Machine-learning estimates for known or invented materials (not calculations)

1. Ba5Al3 [P63/mcm], (10-11) surface: ML-r2SCAN surface energy σ 0.42 J/m²
2. trigonal MgCl2(0001) on a cubic Si(100) substrate: ML-r²SCAN+rVV10 with HSE06 band edges ΔE_v (MgCl2 relative to Si) -3.96 eV
3. monoclinic CoPtCl6 [#15]: ML-r²SCAN+U+rVV10 estimated energy band gap 2.08 eV
4. hexagonal LaVB4 [#191]: ML-r²SCAN, from the Fermi surface average plasma frequency ω_p 3.95 eV
5. cubic Rh2P(100) on hexagonal MoSe2(0001): ML-r²SCAN+rVV10 (remark: this method failed a lab check) work of separation 1.62 J/m²
6. VIr on β-Ga2O3(100): ML-r²SCAN with HSE06 band edges (remark: this method failed a lab check) electron Schottky barrier 0.41 eV
7. Br in Rh at 750 K: ML-r2SCAN free energy of grain boundary segregation -1.37 eV
8. monoclinic CuAl(001) deposited on InSe(0001) [P6_3/mmc]: ML-r²SCAN+rVV10 with HSE06 band edges (remark: this method failed a lab check) electron Schottky barrier -0.16 eV